# Approximate values from a learned model

compound	symmetry	functional	remark	result
film of Mo (110) on VB (101) (CrB structure)	-	ML-r²SCAN+rVV10	this method failed a lab check	work of separation W_sep 5.0 J m⁻²
Ba3As2O6	C2/c	ML-r²SCAN, without spin-orbit coupling, averaged at 300 K, over all directions	-	average effective mass of holes 4 m_e
Co0.6Fe0.2P0.12Hf0.08 amorphous alloy	-	ML-DFT-r2SCAN	a learned potential made the glass	per-atom formation energy -0.1 eV/atom
Sr2PdSb	Amm2	ML-r²SCAN+rVV10	-	formation energy from the elements -0.9 eV/atom
Hg2MgTe3	Cc	ML-DFT-r2SCAN	-	predicted energy band gap 0.6 eV
film of Os (0001) on YAlO3 (001) (orthorhombic perovskite structure)	-	ML-r²SCAN+rVV10	this method failed a lab check	work of separation W_sep 1.7 J m⁻²
a-La0.74Hf0.2Al0.06O1.6	-	ML-DFT-r2SCAN	a learned potential made the glass	zero-frequency dielectric constant 24
film of Sb (0001) on MgGa2O4 (001) (spinel structure)	-	ML-r²SCAN+rVV10	this method failed a lab check	work of separation W_sep 0.4 J m⁻²
SnMgTeO6	P321	ML-DFT-r2SCAN	-	modulus of rigidity (G) 78 GPa
amorphous Sr88Si12 oxide	-	ML-r²SCAN with HSE06's shift	a learned potential made the glass; this method failed a lab check	predicted optical band gap (Tauc) 4.0 eV
Sn3NiFe	Pbcn	ML-DFT-r2SCAN	-	modulus of rigidity (G) 47 GPa
La2VGeAu2(11-22)	P-3m1	ML-DFT-r2SCAN	-	γ_surf 1.0 J m⁻²